A fitted model's guesses for materials that may not exist (not calculations).

compound, symmetry, case, method, defect formation energy [eV]
BiAl2Se4 (bismuth aluminum selenide), P4/nnc, "neutral Se vacancy (V_{Se}), Se-rich chemical potentials", ML-r2SCANh, 3.45
BaGaN (barium gallium nitride), Cm, "neutral Ba vacancy (V_{Ba}), Ba-rich chemical potentials", ML-r2SCAN, 3.06
MnPdRu, P-62m, "neutral Pd vacancy, Pd-rich", ML-r2SCAN, 1.72
Sc-Mn-Ga compound Sc2MnGa3, Fmmm, "neutral Mn vacancy (V_{Mn}), Mn-rich chemical potentials", ML-r2SCAN, 1.05
LiLa2NbO6, P21/c, "neutral O vacancy, O-rich", ML-r2SCAN+U, 6.55
IrPt, P4/nmm, "neutral Pt vacancy, Pt-rich", ML-r2SCAN, 1.13
Cu2GaO4 (copper gallium oxide), Imma, "neutral O vacancy (V_{O}), O-rich chemical potentials", ML-r2SCAN+U, 1.88
Ba2Ge5N8, Cc, "neutral N vacancy (V_{N}), N-rich chemical potentials", ML-r2SCAN, 1.88